formula & method & remark & Young–Dupré contact angle [deg] \\
\hline
Sn(100) on CaZrO3(001) (orthorhombic perovskite structure) & ML-r2SCAN+rVV10 & this method failed a lab check & 74 \\
Ti(0001)–Al-terminated Ti$_2$AlN(0001) (211 MAX structure) interface & ML-r2SCAN+rVV10 & this method failed a lab check & 54 \\
Cu(111) on Ta2C(0001) (anti-CdI2 structure) & ML-r2SCAN+rVV10 & this method failed a lab check & 0 \\
Al$_3$Sc(111)–Y$_2$Si$_2$O$_7$(110) (thortveitite structure) interface & ML-r2SCAN+rVV10 & this method failed a lab check & 113 \\